These calculated values have been blurred a little, so none is exact.

The approximate HSE06 + spin-orbit coupling value of the band offset VBM(In0.4375Al0.5625As) − VBM(InAs0.375P0.625) for the In0.4375Al0.5625As/InAs0.375P0.625 heterojunction grown on InP(001) is 0.00 eV.
For the strontium zirconate/Ba0.5Pb0.5TiO3 heterojunction grown on YInO3(001), the band offset VBM(SrZrO3) − VBM(Ba0.5Pb0.5TiO3) expected from approximate dielectric-dependent hybrid + spin-orbit coupling is -1.5 eV.
The band offset VBM(SrTiO3) − VBM(LaAl0.5In0.5O3) for the strontium titanate/LaAl0.5In0.5O3 heterojunction grown on BiGa0.75Sc0.25O3(001), according to approximate dielectric-dependent hybrid + spin-orbit coupling, is about 0.48 eV.
Based on approximate HSE06 + spin-orbit coupling, the band offset VBM(Ge0.875Sn0.125) − VBM(GaP0.625Sb0.375) for the Ge0.875Sn0.125/GaP0.625Sb0.375 heterojunction grown on Ge(110) is estimated at 0.39 eV.
The approximate HSE06 + spin-orbit coupling value of the band offset VBM(MgS) − VBM(MgS0.8125Se0.1875) for the magnesium sulfide/MgS0.8125Se0.1875 heterojunction grown on GaAs(110) is -0.47 eV.
According to approximate HSE06 + spin-orbit coupling, the band offset VBM(ZnS0.375Se0.625) − VBM(Hg0.3125Zn0.6875S) for the ZnS0.375Se0.625/Hg0.3125Zn0.6875S heterojunction grown on Hg0.3125Zn0.6875S(001) equals 0.19 eV.
In the case of the Y0.5Bi0.5ScO3/calcium stannate heterojunction grown on CaSnO3(001), the band offset VBM(Y0.5Bi0.5ScO3) − VBM(CaSnO3) from approximate dielectric-dependent hybrid + spin-orbit coupling is about 1.9 eV.
In approximate dielectric-dependent hybrid + spin-orbit coupling, the band offset VBM(β-Al1.25In0.25Ga0.5O3) − VBM(β-Al0.75In0.25GaO3) associated with the β-Al1.25In0.25Ga0.5O3/β-Al0.75In0.25GaO3 heterojunction grown on β-Al1.25In0.25Ga0.5O3(001) (remark: this method failed a lab check: barrier for holes) is -0.2 eV.
Note that the approximate HSE06 + spin-orbit coupling band offset VBM(In0.5625Al0.4375P) − VBM(Ge) for the In0.5625Al0.4375P/germanium heterojunction grown on Ge(110) is -1.38 eV.
Within the approximate HSE06 + spin-orbit coupling approximation, the band offset VBM(AlAs0.9375P0.0625) − VBM(In0.3125Al0.6875As0.625P0.375) for the AlAs0.9375P0.0625/In0.3125Al0.6875As0.625P0.375 heterojunction grown on GaAs(001) takes the value about -0.17 eV.
